Machine-learning estimates, not calculations

We ran ML-estimated r²SCAN+rVV10 on P6/mmm NdGa2(0001) on Pmmn Cu3Sn(100) and found that its ideal work of separation (W_sep) is 2.39 J m-2. When a LaMg2(111) [Fd-3m]/La(110) [Fm-3m] stack is calculated with ML-estimated r²SCAN+rVV10, the ideal work of separation (W_sep) is 1.92 J m-2. When a K3OI(110) [Pm-3m]/RbHoO2(10-14) [R-3m] stack is calculated with ML-estimated r²SCAN+rVV10, the ideal work of separation (W_sep) is 0.29 J m-2. When a CaMg2Sb2(0001) [P-3m1]/BiSe2(100) [C2/m] stack is calculated with ML-estimated r²SCAN+rVV10, the ideal work of separation (W_sep) is 0.77 J m-2. When Im-3m Ta(100) on Fm-3m NdN(100) is calculated with ML-estimated r²SCAN+rVV10 (remark: this method failed a lab check: work of separation), the ideal work of separation (W_sep) is 2.56 J m-2. We ran ML-estimated r²SCAN+rVV10 on Fm-3m La(100) on Fd-3m LaNi2(100) and found that its ideal work of separation (W_sep) is 2.56 J m-2. We ran ML-estimated r²SCAN+rVV10 on a CoPt(001) [P4/mmm]/NaCl(110) [Fm-3m] stack (remark: this method failed a lab check: work of separation) and found that its ideal work of separation (W_sep) is 0.78 J m-2. We ran ML-estimated r²SCAN+rVV10 on P6222 CrSi2(10-10) on Pm-3m Na3OCl(110) and found that its ideal work of separation (W_sep) is 2.17 J m-2. When a BiOCl(001) [P4/nmm]/Ca2SnO4(010) [Pbam] stack is calculated with ML-estimated r²SCAN+rVV10, the ideal work of separation (W_sep) is 0.41 J m-2. When a LuMg(110) [Pm-3m]/Nb3Si(110) [P42/n] stack is calculated with ML-estimated r²SCAN+rVV10, the ideal work of separation (W_sep) is 3.03 J m-2. When Fm-3m BaSe(100) on F-43m InSb(110) is calculated with ML-estimated r²SCAN+rVV10, the ideal work of separation (W_sep) is 0.29 J m-2. We ran ML-estimated r²SCAN+rVV10 on Pm-3m SrHg(111) on Fm-3m Rb2O(111) (remark: this method failed a lab check: work of separation) and found that its ideal work of separation (W_sep) is 0.59 J m-2. We ran ML-estimated r²SCAN+rVV10 on an YGa2(11-20) [P6/mmm]/ScTaO4(010) [P2/c] stack (remark: this method failed a lab check: work of separation) and found that its ideal work of separation (W_sep) is 0.95 J m-2. We ran ML-estimated r²SCAN+rVV10 on a Ba2PbO4(110) [I4/mmm]/GeTe(11-20) [R3m] stack and found that its ideal work of separation (W_sep) is 0.84 J m-2. When a KNdS2(10-14) [R-3m]/Cu2ZnGeTe4(001) [I-4] stack is calculated with ML-estimated r²SCAN+rVV10, the ideal work of separation (W_sep) is 0.76 J m-2. When a NiFe2O4(100) [Imma] [spinel (110)]/GaAs(110) [F-43m] stack is calculated with ML-estimated r²SCAN+rVV10, the ideal work of separation (W_sep) is 1.47 J m-2. When a BaO(100) [Fm-3m]/CdS(100) [F-43m] stack is calculated with ML-estimated r²SCAN+rVV10, the ideal work of separation (W_sep) is 0.78 J m-2. When a Mo3Ge(111) [Pm-3n]/YPO4(100) [I41/amd] stack is calculated with ML-estimated r²SCAN+rVV10 (remark: this method failed a lab check: work of separation), the ideal work of separation (W_sep) is 1.23 J m-2. When a Ga(010) coating on Y-ended YB2(11−21) is calculated with ML-estimated r²SCAN+rVV10 (remark: this method has passed no lab check, and failed one on pairs that react), the separation work is 2.22 J m-2. When I41md NbAs(101) on I4/mmm WSi2(110) is calculated with ML-estimated r²SCAN+rVV10, the ideal work of separation (W_sep) is 2.91 J m-2. When a CuAu(110) [P4/mmm]/Cs2S3(110) [Cmc21] stack is calculated with ML-estimated r²SCAN+rVV10 (remark: this method failed a lab check: work of separation), the ideal work of separation (W_sep) is 0.59 J m-2. When a NdPt2(100) [Fd-3m]/BaMoO3(100) [Pm-3m] stack is calculated with ML-estimated r²SCAN+rVV10, the ideal work of separation (W_sep) is 3.12 J m-2. We ran ML-estimated r²SCAN+rVV10 on a CaMoO4(001) [I41/a]/AlGaN2(100) [Pmc21] [wurtzite (11-20)] stack and found that its ideal work of separation (W_sep) is 2.24 J m-2. When a CaO2(001) [I4/mmm]/SiO2(10-10) [P3221] stack is calculated with ML-estimated r²SCAN+rVV10, the ideal work of separation (W_sep) is 1.48 J m-2.